Estimated by a model fitted to DFT

{"formula": "trigonal SrMg2N2(0001) on a hexagonal GaN(10-10) substrate", "xc": "ML-r²SCAN+rVV10", "work of separation [J/m²]": 1.6}